Estimated by a model fitted to DFT

rutile TiO2 (P42/mnm), Cu_i interstitial beside Al on the Ti site / surrogate HSE06 / charge-conserving binding energy for Al_Ti(0) + Cu_i(+2) → Al_Ti–Cu_i(+2): 0.51 eV
SiC (F-43m), ruthenium migration by the vacancy mechanism, 3C, on Si's site, paired with a vacancy of Si, charge +4 / estimated HSE06 / hopping barrier for long-range diffusion: 6.1 eV
α-quartz SiO2, Ca occupying one Si site immediately neighbouring C substituting for Si / ML-estimated HSE06 / binding energy of the pair in charge state -2: 1.13 eV
theta-Al2O3 (C2/m), In_Al-Cu_i pair / ML-predicted HSE06 (remark: shallow levels aren't counted) / ε(+2/+1) above the valence band maximum: 2.12 eV
HfO2 (Pca21), Fe(i) in charge state +1, polar orthorhombic / ML-r2SCAN / migration barrier: 2.26 eV
wurtzite AlN, nearest-neighbour pair of a single Li atom replacing Al and interstitial Cl / estimated HSE06 (remark: shallow levels aren't counted) / E(+2/+1) − E_VBM: 0.11 eV
Sc2O3, C_O bound to a nearest-neighbour O vacancy in charge state -2, bixbyite / estimated r2SCAN / migration barrier: 2.94 eV
Hf0.5Zr0.5O2 in hafnia's polar orthorhombic form, with Hf and Zr in alternate (001) planes, complex of Ca occupying one Hf site and Zn occupying one Hf site at nearest-neighbour separation / surrogate HSE06 (remark: shallow levels aren't counted) / E(0/-1) − E_VBM: 1.11 eV
Ge (Fd-3m), Si interstitial, q = +2, diamond-cubic / surrogate HSE06 / diffusion barrier: 1.1 eV
Si-I, Pt on the Si sublattice in the first coordination shell of the Si interstitial / ML-predicted HSE06 / complex binding energy, Pt_Si(0) + Si_i(0) → Pt_Si–Si_i(0): 2.51 eV
rock-salt MgO, nearest-neighbor pair of a scandium atom occupying a magnesium site and chlorine substituting for oxygen / ML-HSE06 / binding energy, neutral complex from neutral partners: 0.7 eV
2H-MoS2 (P63/mmc), C_S-Mg_Mo complex / ML-estimated HSE06 / binding energy for E_F pinned at the conduction band's bottom: -0.58 eV